Compound, Symmetry, System, Functional, Remark, Result
titanium diselenide/1L-ZrS₃ contact, -, -, ML-r2SCAN+rVV10, -, unrelaxed work of separation 0.28 J/m²
glassy Ti₂₈.₁Hf₃.₃Ta₁.₇O₆₆.₉, -, -, ML-r2SCAN+rVV10, a learned potential made the glass, density 4.81 g/cm³
Y2HfCo9, R-3m, -, ML-r2SCAN, -, plasma frequency 2.94 eV
glassy Si₃₀.₃Zn₆.₂O₅₇.₂N₆.₄, -, -, ML-r2SCAN+rVV10, a learned potential made the glass, formation energy -2.57 eV/atom
potassium holmium magnesium fluoride (KHoMgF₆), #11, evaluated at temperature T = 300 K, ML-r2SCAN, -, isotopically pure lattice thermal conductivity 2.08 W/(m K)
C₁₄H₁₈N₆, #2, "neutral N vacancy, N-rich limit", ML-r2SCAN, -, defect formation energy 1.17 eV
copper tin phosphide (CuSnP₂), #122, "neutral P vacancy, P-rich limit", ML-r2SCAN+rVV10, -, defect formation energy 0.99 eV
"glassy germanium-silicon-tellurium-sulfur (18 at.% Ge, 31 at.% Si, 21 at.% Te and 30 at.% S)", -, -, ML-r2SCAN, a learned potential made the glass, static dielectric constant 10.6
ZnGe₅As, #139, -, ML-r2SCAN+rVV10, -, predicted band gap 0.00 eV
glassy Ta₂₄.₃Nb₄.₃O₇₁.₄, -, -, ML-r2SCAN, a learned potential made the glass, static dielectric constant 20.2
Mg₂Er on aluminum nitride (0001), -, -, ML-r2SCAN with HSE06 band edges, this method failed a lab check; 4f levels left out, electron barrier 2.62 eV
amorphous Sn81Ge12Zn7 oxide, -, -, ML-r2SCAN, a learned potential made the glass, static dielectric constant 14.2
LaAsO3, C2/c, (100) surface, "ML-BEEF-vdW, on RPBE's structures", -, adsorption energy of CO by BEEF-vdW -0.11 eV
In₅AsSe₃S₄, #4, -, ML-r2SCAN+rVV10, without LO-TO splitting, top optical phonon 339 cm-1
rubidium magnesium telluride (Rb₂Mg₃Te₄), #72, -, ML-r2SCAN+rVV10, -, mean lattice thermal conductivity with one isotope of each element at 300 K by the Boltzmann equation in r2SCAN 0.71 W/(m K)
intermetallic Zn₃Au, #221, "Zn–Au exchange defect, charge: 0", ML-r2SCAN, -, energy to exchange two nearby atoms 0.25 eV
glassy silicon-antimony (27 at.% Si and 73 at.% Sb), -, -, ML-r2SCAN, a learned potential made the glass, static dielectric constant 25.2
tin selenide (SnSe₂), #227, "neutral Sn vacancy, Sn-rich limit", ML-r2SCAN, -, defect formation energy 3.13 eV
glassy B₂₆.₇Hf₉.₈Nb₁.₁O₆₂.₄, -, -, ML-r2SCAN+rVV10, a learned potential made the glass, Young's modulus 61 GPa
In0.125Ga0.875As/In0.25Ga0.75As0.9375Sb0.0625 on InP(001), -, -, ML-HSE06 with spin–orbit coupling, this method failed a lab check, hole barrier from the first layer into the second -0.01 eV
copper rhodium carbide (CuRhC), #176, -, ML-r2SCAN+rVV10, -, predicted band gap 0.00 eV
iridium(111) on Zr-terminated aluminium diboride-type zirconium diboride (0001), -, -, ML-r2SCAN+rVV10, this method failed a lab check, work of separation 6.09 J/m²
intermetallic MnPd₃Zn₂(104) surface, #123, -, ML-r2SCAN, -, work function 4.60 eV
barium magnesium selenide (BaMg₂Se₃), #164, interstitial Mg, ML-r2SCAN with HSE06 band edges, further charges may be stable, transition level above valence band (+1/0) 2.46 eV